strontium carbonate (101)/tetragonal hafnium oxide (001) junction by ML-r2SCAN+rVV10 with HSE06 band edges → valence band offset Ev(film) − Ev(substrate) 0.58 eV
CaGeN₂(001)/Mg₄Ta₂O₉(0001) junction by ML-r2SCAN+rVV10 with HSE06 band edges → valence band offset Ev(film) − Ev(substrate) 2.48 eV
monoclinic gallium oxide (100)/rubidium telluride (111) junction by ML-r2SCAN+rVV10 with HSE06 band edges → valence band offset Ev(film) − Ev(substrate) -3.12 eV
BST50(100) [perovskite (110)]/yttrium orthoferrite (001) junction by ML-r2SCAN+rVV10 with HSE06 band edges → valence band offset Ev(film) − Ev(substrate) -0.63 eV
lutetium pyrosilicate (110)/LiRhO₂(0001) junction by ML-r2SCAN+rVV10 with HSE06 band edges → valence band offset Ev(film) − Ev(substrate) -2.29 eV
krypton difluoride (101)/Sr₃Sn₂O₇(100) junction, lattice match 2 by ML-r2SCAN+rVV10 with HSE06 band edges → valence band offset Ev(film) − Ev(substrate) -2.05 eV
I4/mmm Ba2HfS4(001) on P-3m1 CaZn2As2(10-11) by ML-r2SCAN+rVV10 with HSE06 band edges → valence band offset Ev(film) − Ev(substrate) -1.96 eV
Ibam Ba2ZnBi2(010) on I41/amd HfSiO4(101), fit 2 by ML-r2SCAN+rVV10 with HSE06 band edges → valence band offset Ev(film) − Ev(substrate) 4.95 eV
Fm-3m SrSe(100) on Cmcm Ta3N5(001) by ML-r2SCAN+rVV10 with HSE06 band edges → valence band offset Ev(film) − Ev(substrate) 0.14 eV
strontium chloride (111)/cadmium telluride (110) junction, lattice match 2 by ML-r2SCAN+rVV10 with HSE06 band edges → valence band offset Ev(film) − Ev(substrate) -2.75 eV
Sr₂PdO₃(001)/strontium molybdate (001) junction by ML-r2SCAN+rVV10 with HSE06 band edges → valence band offset Ev(film) − Ev(substrate) 3.02 eV
molybdenum diselenide (0001)/Si₃Ge(110) [diamond structure (100)] junction by ML-r2SCAN+rVV10 with HSE06 band edges → valence band offset Ev(film) − Ev(substrate) -0.41 eV